Estimated by a model fitted to DFT

estimated HSE06 gives the 1NN complex of one Y atom in place of a host Zr atom with a single N atom replacing O in Hf0.5Zr0.5O2 in hafnia's polar orthorhombic form, with Hf and Zr in alternate (001) planes (remark: shallow levels aren't counted) an energy of the 0/-2 transition above the valence band top of 2.17 eV.

surrogate HSE06 gives the nearest-neighbour configuration of an interstitial Cr atom and a vacancy left by a missing Hf atom in monoclinic HfO2 (P21/c) (remark: shallow levels aren't counted) a location of ε(+1/0) above the valence band edge of 1.78 eV.

ML-predicted HSE06 gives Y at a site normally held by Al paired with P on the Al sublattice at nearest-neighbour distance in wurtzite AlN (P63mc) (remark: shallow levels aren't counted) a location of ε(0/-2) above the valence band edge of 4.87 eV.

ML-estimated HSE06 predicts that the nearest-neighbour configuration of substitutional Cl on the C site and the Na-on-C substitution in 4H-SiC (remark: shallow levels aren't counted) has a transition level above valence band (+2/+1) of 1.21 eV.